Estimated by a model fitted to DFT

{"compound": "diamond", "system": "interstitial Nb atom in charge state +1", "method": "ML-predicted r2SCAN", "migration barrier [eV]": 3.18}
{"compound": "SrTiO3", "space_group": "I4/mcm", "system": "N migration by the vacancy mechanism, tetragonal, on O's site, paired with a vacancy of O, charge -1", "method": "ML-HSE06", "activation energy for migration [eV]": 2.4}
{"compound": "θ-Al2O3", "system": "single La atom replacing Al adjacent to an extra F atom between lattice sites", "method": "surrogate HSE06", "remark": "shallow levels aren't counted", "0/-1 ionization level above the VBM [eV]": 1.62}
{"compound": "wurtzite ZnO", "system": "nearest-neighbor pair of N replacing an O atom and La on the Zn site", "method": "surrogate HSE06", "remark": "shallow levels aren't counted", "transition level below conduction band (+1/0) [eV]": 1.62}
{"compound": "baddeleyite (ZrO2)", "system": "Zr monovacancy paired with the Al_Zr substitutional defect at nearest-neighbour distance", "method": "ML-HSE06", "binding energy (positive if they attract) (between neutral defects) [eV]": 1.09}
{"compound": "rhombohedral perovskite LaAlO3", "system": "K on La's site next to Se on O's site", "method": "ML-HSE06", "remark": "shallow levels aren't counted", "location of ε(0/-2) above the valence band edge [eV]": 1.72}
{"compound": "polar orthorhombic HfO2", "system": "W on Hf's site next to interstitial O", "method": "ML-estimated HSE06", "binding energy (positive if they attract) (Fermi level at the host's own trapped hole's level) [eV]": -1.22}
{"compound": "4H-SiC", "system": "S interstitial carrying total charge -2", "method": "ML-estimated r2SCAN", "migration enthalpy [eV]": 1.55}